Surrogate-model predictions

Crystal & Space group & Case & Method & Remark & Result \\
\hline
diamond cubic Si & Fd-3m & As_Si-Mn_i complex & surrogate HSE06 & shallow levels aren't counted & +2/+1 ionization level above the VBM 0.58 eV \\
zinc-blende CdTe & - & As_Te-Ni_Cd complex & ML-HSE06 & shallow levels aren't counted & transition level above valence band (+1/-1) 0.27 eV \\
c-In2O3 & - & V_In defect adjacent to a single In vacancy & ML-HSE06 & shallow levels aren't counted & ε(+2/+1) above the valence band maximum 0.59 eV \\
beta-SiC & - & first-neighbour pair formed by a single B atom replacing C and the Ge-on-Si substitution & ML-HSE06 & shallow levels aren't counted & position of the 0/-1 level above the VBM 0.77 eV \\
wurtzite BeO & - & nearest-neighbor pair of a potassium atom at an interstitial site and copper replacing a beryllium atom & estimated HSE06 & shallow levels aren't counted & +2/+1 level, VBM-referenced 0.4 eV \\
argutite (GeO$_2$) & - & Fe on the Ge site paired with an interstitial vanadium atom & surrogate HSE06 hybrid DFT & shallow levels aren't counted & (+1/+2) thermodynamic transition level above the valence band edge 2.14 eV \\
rutile TiO2 & P42/mnm & I on O's site next to interstitial H & estimated HSE06 & shallow levels aren't counted & ε(+5/+4) − E_V 0.25 eV \\
2H-AlN & - & complex of Li in place of one Al atom and an extra, interstitial N atom & ML-estimated HSE06 & shallow levels aren't counted & E(-1/-2) − E_VBM 3.77 eV \\
wurtzite GaN & - & W_Ga-Be_i complex & estimated HSE06 & shallow levels aren't counted & +1/0 level relative to the VBM 3.16 eV \\
sapphire (Al2O3) & - & Fe_Al substitution next to a Zr_Al substitution & ML-estimated HSE06 & shallow levels aren't counted & thermodynamic charge transition level (+2/+1) from the valence band 0.74 eV \\
zinc-blende InP & F-43m & substitutional Mg on the In site as a nearest neighbour of one Ta atom in place of a host In atom & surrogate HSE06 & shallow levels aren't counted & +1/0 thermodynamic level (from VBM) 1.25 eV \\
monoclinic ZrO2 & - & Fe interstitial adjacent to the F_i defect & ML-estimated HSE06 & shallow levels aren't counted & position of the +2/+1 level above the VBM 1.86 eV \\